compound; space group; case; functional; remark; result
LaBO3; P21/m; (20-3) surface; ML-r2SCAN; -; ionisation energy 6.00 eV
ZnH₈C₆O₄; No. 2; pair of Zn_C and C_Zn antisite defects, charge: 0; ML-r2SCAN; -; formation energy of a close antisite pair 3.02 eV
Sr₂NdTaMnO₇; No. 14; -; ML-r2SCAN; without LO-TO splitting; ω_max(Γ) 750 cm⁻¹
Fm-3m Na2Te(111) on Cmcm La3TaO7(001); -; -; ML-r2SCAN+rVV10; this method failed a lab check; ideal work of separation 0.80 J m-2
P3121 GaPO4(0001) on Fm-3m RbBr(100); -; -; ML-r2SCAN+rVV10 with HSE06 band edges; -; valence band offset of the film with respect to the substrate -1.33 eV
KHg₂AlS₄ (121); No. 23; -; ML-r2SCAN; -; ionisation energy 6.00 eV
CdSe/Hg₀.₃₇₅Mg₀.₆₂₅S₀.₄₃₇₅Se₀.₅₆₂₅ heterojunction (substrate: GaSb(001)); -; -; ML-HSE06 + spin-orbit coupling; this method failed a lab check; conduction band offset of the second layer with respect to the first layer 0.21 eV
NbY on a HfO₂ substrate; -; -; ML-r2SCAN; "a learned potential made the glass; this method failed a lab check"; Φm,eff 3.30 eV
Rb₂K₃InBr₆; No. 14; -; ML-r2SCAN+rVV10; -; electron effective mass m* 0.98 mₑ
La₆LiTe₅; No. 63; -; ML-r2SCAN+rVV10; -; formation energy per atom -1.58 eV atom⁻¹
Nb₂Sb₂₄O₄₁; No. 16; T = 300 K; ML-r2SCAN; -; monoisotopic lattice thermal conductivity 0.93 W m⁻¹ K⁻¹
cubic PrH₂ (111)/tetragonal CdZnTe₂ (100) [zincblende (110)] junction; -; -; ML-r2SCAN+rVV10; this method failed a lab check; ideal work of separation 0.92 J m-2